formula & space group & method & permittivity at 633 nm (ε2) \\
\hline
Sr$_4$PtZn$_3$ & Pmm2 & ML-DFT (r2SCAN) & 8.5 \\
SnGe$_2$TePt$_4$ & Pmc2$_1$ & ML-DFT (r2SCAN) & 21.8 \\
Cs$_2$Li$_2$As & C222$_1$ & ML-DFT (r2SCAN) & 1.8 \\
ordered ScIn$_{0.5}$Ga$_{0.5}$Pt$_2$ & R$\bar{3}$m & ML-DFT (r2SCAN) & 6.5 \\
Sc$_6$Pd$_2$Zn & Immm & ML-DFT (r2SCAN) & 17.2 \\
Ti11Pu4B20 & Immm & ML-DFT (r2SCAN) & 21.4 \\
Tc3Al2 & P4/nmm & ML-DFT (r2SCAN) & 24.7 \\
Tc$_8$Pt$_2$Ga & C2/m & ML-DFT (r2SCAN) & 40.9 \\
CaScNbVPd & R3m & ML-DFT (r2SCAN) & 21.6 \\
CaSc6Co3Sb2Rh2 & P-4m2 & ML-DFT (r2SCAN) & 18.0 \\
TaV$_2$Pt & P4/mmm & ML-DFT (r2SCAN) & 32.0 \\
MnPdAs & P$\bar{6}$2m & ML-DFT (r2SCAN) & 15.9 \\
La2YPt9 & R-3m & ML-DFT (r2SCAN) & 25.8 \\
Sn$_3$Bi & P2$_1$/m & ML-DFT (r2SCAN) & 23.9 \\
Mg$_4$PtPd$_2$ & R$\bar{3}$m & ML-DFT (r2SCAN) & 12.7 \\
ZrRhPdZn & I-4m2 & ML-DFT (r2SCAN) & 20.7 \\